Throughout this document, values are a machine-learned model's estimates of what the named functional would produce, not calculations or measurements. Some random noise has been added.

The ML-r2SCAN+rVV10 number for the relaxed interfacial work of separation of Pd(111) bonded to KTaO3(110) (cubic perovskite structure) with an amount of hydrogen equivalent to 1/3 ML in between (remark: this method failed a lab check: a work of adhesion's change between two substrates) is 0.77 J/m².
Modelling Mo(110) bonded to TaN(001) (rock salt structure) with 1.4e15 boron atoms per square centimetre in between (remark: not checked against measurements) with ML-r2SCAN meta-GGA, one finds that the relaxed work of separation is about 2.57 J/m².
For WB(112) (α-MoB structure) coated with TiN(001), with sulfur at 10.4 atoms per nm² at the boundary (remark: this method has passed no lab check, and failed one on pairs that react), the relaxed work of separation (cost per unit area of detaching the film, with the impurity on the more favourable face) expected from ML-r2SCAN+rVV10 is about 1.1 J/m².
What does ML-r2SCAN+rVV10 give for the work of separation (relaxed separated slabs minus the joined interface, per unit area, with the impurity on its preferred side) of the Cu(111)/SiO2(101) (α-cristobalite structure) interface after the addition of 11.0 atoms of sulfur per square nanometre (remark: this method failed a lab check: a work of adhesion's change between two substrates)? about 0.5 J/m².
As for a layer of Co(0001) on a substrate of Si2N2O(110) (sinoite structure) with 9.2e14 atoms/cm² of chlorine sandwiched between them (remark: this method failed its lab check), the relaxed separation work with ML-r2SCAN+rVV10 comes out at 0.5 J/m².
For reference, the ML-r2SCAN+rVV10 relaxed film-substrate work of separation for Ta2O5(111) (B-type pentoxide structure) coated with Cr(110), with 2.0 atoms of boron per square nanometre at the boundary (remark: this method failed a lab check: a work of adhesion's change between two substrates) is 1.77 J/m².
The table lists the ML-r2SCAN meta-GGA work of separation after relaxation for an interface holding sulfur impurities at 1.3e15 cm⁻² between Ni(111) and HfO2(001) (baddeleyite structure) (remark: not checked against measurements) as 0.1 J/m².
In this work, the relaxed film-substrate work of separation for an overlayer of Co(0001) on Mo2C(101) (ζ-Fe2N structure) with 2.4 atoms of aluminum per square nanometre at the buried interface (remark: this method has passed no lab check, and failed one on pairs that react) at the ML-r2SCAN+rVV10 level is 3.7 J/m².
System: a film of Cr(110) on ZrO2(111) (baddeleyite structure) with an amount of hydrogen equivalent to 0.62 ML at the interface (remark: this method failed a lab check: a work of adhesion's change between two substrates); functional: ML-r2SCAN+rVV10; relaxed interfacial work of separation: 1.1 J/m².
ML-r2SCAN+rVV10 | the interface between Ga(010) and AlF3(10-10) (rhombohedral trifluoride structure) containing 5.8e14 carbon atoms per square centimetre (remark: this method failed a lab check: a work of adhesion's change between two substrates) | relaxed adhesion energy (work per area to split the interface, minimized over which surface keeps the impurity) | 0.4 J/m²
Q: What is the ML-r2SCAN+rVV10 relaxed interfacial work of separation for Pt3Sn(111) bonded to InTaO4(010) (wolframite structure) with chlorine at a dose of 5.4e14 cm^-2 in between (remark: this method failed a lab check: a work of adhesion's change between two substrates)? A: about 0.59 J/m².
Question: For Au(111)/KCl(001) (rock salt structure) with sulfur at a dose of 7.7e14 cm^-2 between film and substrate (remark: not checked against measurements), what is the relaxed work of separation (cost per unit area of detaching the film, with the impurity on the more favourable face) in ML-r2SCAN meta-GGA? Answer: 0.2 J/m².
With exchange and correlation described by ML-r2SCAN meta-GGA, the work of separation (relaxed, with the impurity staying on whichever surface gives the lower energy) for GeO2(0001) (quartz structure) coated with Ir(111), with 11.9 oxygen atoms per square nanometre at the boundary (remark: not checked against measurements) is about 0.13 J/m².
In this work, the relaxed work of separation (cost per unit area of detaching the film, with the impurity on the more favourable face) for an overlayer of Ba(110) on MgSiN2(100) (β-NaFeO2 structure) with an amount of nitrogen equivalent to 1/2 ML at the buried interface (remark: this method failed its lab check) at the ML-r2SCAN+rVV10 level is 1.89 J/m².
The predicted interfacial work of separation (both surfaces relaxed, impurity retained by the one that binds it more strongly) for an overlayer of Rh(111) on LiF(001) (rock salt structure) with an amount of oxygen equivalent to 1/2 ML at the buried interface (remark: this method failed a lab check: a work of adhesion's change between two substrates), using ML-r2SCAN+rVV10, is 0.32 J/m².
The work of separation obtained with ML-r2SCAN meta-GGA for Ru(0001) on Si-ended La2SiO5(010) (X1 oxyorthosilicate structure) with 3.2 nitrogen atoms per square nanometre between them (remark: not checked against measurements) is 0.57 J/m².
Checked the ML-r2SCAN+rVV10 work of separation after relaxation for LaScO3(010) (orthorhombic perovskite structure) covered first with 9.9 atoms/nm² of zirconium and then with Bi(0001) (remark: this method failed a lab check: a work of adhesion's change between two substrates) and got 2.2 J/m².
